## Ga₂Al₃La₅C₅ (Pmn2₁, no. 31)
ML-r²SCAN+rVV10 results
sunlight absorbed by an opaque piece: 55.2 %

## BaRe2C2 (I4/mmm)
ML-DFT-r2SCAN results
sunlight absorbed by an opaque piece: 57.3 %

## BaV₃InSb₄Ru (P1, no. 1)
ML-DFT-r2SCAN results
sunlight absorbed by an opaque piece: 51.2 %

## CaSc2Ag3 (P4/mmm)
ML-DFT-r2SCAN results
sunlight absorbed by an opaque piece: 37.7 %

## Rh₃Ni₃CuZn₃La₅ (P3̄m1, no. 164)
ML-DFT-r2SCAN results
sunlight absorbed by an opaque piece: 40.4 %

## Rh₄RuNi (Pmmm, no. 47)
ML-DFT-r2SCAN results
sunlight absorbed by an opaque piece: 18.8 %

## ThAgSn2 (I4/mmm)
ML-DFT-r2SCAN results
sunlight absorbed by an opaque piece: 39.9 %

## InNi2Ag5Rh5 (Pbam)
ML-DFT-r2SCAN results
sunlight absorbed by an opaque piece: 30.8 %

## Sc2AgS (P63/mmc)
ML-DFT-r2SCAN results
sunlight absorbed by an opaque piece: 45.1 %

## Zr12FeIr6Rh3 (Pm)
ML-DFT-r2SCAN results
sunlight absorbed by an opaque piece: 43.9 %

## AuCu₃Pd₂ (P4/mmm, no. 123)
ML-DFT-r2SCAN results
sunlight absorbed by an opaque piece: 32.4 %

## Ga3SnTe2Pd9 (F-43m)
ML-DFT-r2SCAN results
sunlight absorbed by an opaque piece: 38.3 %

## La₂₈Al₁₇Sn₁₄Ge₇Mo₄Ru₇ (P4/mmm, no. 123)
ML-DFT-r2SCAN results
sunlight absorbed by an opaque piece: 48.0 %

## IrNb₄C₂Sb (P6̄m2, no. 187)
ML-DFT-r2SCAN results
sunlight absorbed by an opaque piece: 38.5 %

## Ta6Si5Pd2 (C2/c)
ML-DFT-r2SCAN results
sunlight absorbed by an opaque piece: 43.3 %

## Ga₃CaBa₃ (P6₃/mmc, no. 194)
ML-DFT-r2SCAN results
sunlight absorbed by an opaque piece: 49.0 %